Output of a DFT surrogate (not calculations)

Calculations on triclinic C7H7CeN2O8 [P-1, triclinic] with ML-r2SCAN+rVV10 yield an electron effective mass of 6.5 electron masses.
With ML-r2SCAN+rVV10 with HSE06 band edges, we obtain for I222 Ag2BaSnS4(001) on P-4m2 Ga2AsP(100) [zincblende (110)] a valence offset (film less substrate) of 0.05 eV.
Calculations on the rhombohedral TbCu2GeRu2 (11-23) surface [R-3m, rhombohedral] with ML-r2SCAN+rVV10 yield a work function of 4.25 eV.
With ML-r2SCAN, quasi-harmonic to first order, we obtain for KY2AgS4 [P-1] a mean linear thermal expansion at 300 K by r2SCAN of 15.5 10⁻⁶/K.
With ML-DFT (r2SCAN), we obtain for largely disordered Mg3Mo/Al2O3 (remark: a learned potential made the glass) a unrelaxed work of separation of 2.49 J/m².
Calculations on interstitial H in CaF2 [Fm-3m] with ML-r2SCAN with HSE06 band edges (remark: further charges may be stable) yield a transition level above valence band (0/-1) of 6.35 eV.
With ML-DFT (r2SCAN), we obtain for ZrFe/Al2O3 (remark: a learned potential made the glass) a unrelaxed work of separation of 3.05 J/m².
Calculations on Na3Ti3Co4SbO16 [R3m] with ML-DFT (r2SCAN) yield a bulk modulus of 138 GPa.
Calculations on As in Mo at 750 K with ML-DFT (r2SCAN) yield a free energy of segregation to grain boundaries of -1.20 eV.
With ML-DFT (r2SCAN), we obtain for CeNiMg [P-62m] a bulk modulus of 64 GPa.
With ML-r2SCAN+rVV10, we obtain for single-layer α-In2Se3 (octahedral In down) on an Os(0001) electrode a unrelaxed work of separation of 2.54 J/m².
Calculations on the (001) surface of MoMn4 [I4/mmm] with ML-DFT (r2SCAN) yield a surface energy of 1.88 J/m².
With ML-DFT (r2SCAN), we obtain for amorphous Zn0.79W0.12Bi0.09O1.285 (remark: a learned potential made the glass) a static dielectric constant of 15.9.
Calculations on CaNiRh2C [P4/mmm] with ML-DFT (r2SCAN) yield a formation energy of -0.23 eV per atom.
With ML-DFT (r2SCAN), we obtain for amorphous Cu74La5Zr21 (remark: a learned potential made the glass; the modulus is about 15% above a fully relaxed glass's) a Young's modulus of 80 GPa.
With ML-r2SCAN+rVV10, we obtain for monolayer WSSe (S side down) on graphite a unrelaxed work of separation of 0.33 J/m².
Calculations on Pb0.5Sr0.5SnO3/LaGaO3, pseudomorphic on NdScO3(001) with an ML model of a dielectric-dependent hybrid with spin–orbit coupling (remark: this method failed a lab check) yield an electron barrier from the first layer into the second of 1.61 eV.
With ML-r2SCAN+rVV10, we obtain for C18H10N4O4Zn [P-1] an estimated band gap of 2.67 eV.
With ML-DFT (r2SCAN), we obtain for amorphous Si82Ti14Ta4 oxynitride with 31% N (remark: a learned potential made the glass) an estimated gap with tail states of 2.03 eV.
With an ML model of the study of a defect (r2SCAN+rVV10, against HSE06's band edges), we obtain for Ga-site Cr (Cr_Ga) in monoclinic AgGaTeS [Cc, monoclinic] (remark: further charges may be stable) a defect's formation energy in mid-gap, under the growth that favours it of 1.31 eV.
Calculations on amorphous Sb13Ge9As78 with ML-r2SCAN+D3 (remark: a learned potential made the glass) yield an estimated gap without tail states of 1.27 eV.
With ML-hybrid DFT (HSE06), we obtain for the cubic RaSiO3 (100) surface [Pm-3m, cubic] (from the bulk band edges) an ionization energy of 4.95 eV.
With ML-RPBE, we obtain for the cubic TiCu2OsW2O10 (100) surface [P-43m, cubic] an adsorption energy of N by RPBE of 0.25 eV.
With ML-r2SCAN+rVV10, we obtain for monolayer MoSe2 on NbS2 a unrelaxed work of separation of 0.36 J/m².
Calculations on ZrNi in contact with CdS(000-1) with ML-DFT (r2SCAN) yield an interface energy of -1.04 J/m².
Calculations on TlI [Fm-3m] with ML-r2SCAN+rVV10 yield an electron effective mass of 0.29 electron masses.
With ML-r2SCAN+rVV10 with HSE06 band edges, we obtain for InN(11-20) with a Ta(110) overlayer, coincidence cell 2 (remark: this method failed a lab check) an electron barrier of -0.83 eV.
With ML-r2SCAN+rVV10, we obtain for Pb2ZrTiO6(110) [perovskite (100)] on ZrTe2(0001) (remark: this method failed a lab check) a work of separation of 0.46 J/m².
With ML-DFT (r2SCAN), we obtain for the rhombohedral NiTi4S8 (10-14) surface [R-3m, rhombohedral] a work function of 5.30 eV.
Calculations on InAs/Si0.21875Ge0.78125 on GaAs(001) with ML-HSE06 with spin–orbit coupling (remark: this method failed a lab check) yield an electron barrier from the first layer into the second of 0.58 eV.
Calculations on PdIn in contact with N-terminated diamond(110) with ML-r2SCAN with HSE06 band edges (remark: this method failed a lab check) yield an electron barrier of 2.19 eV.
Calculations on the (110) surface of ZnSi2O5 [Cmme] (from the bulk band edges) with ML-DFT (r2SCAN) yield an ionization energy of 8.19 eV.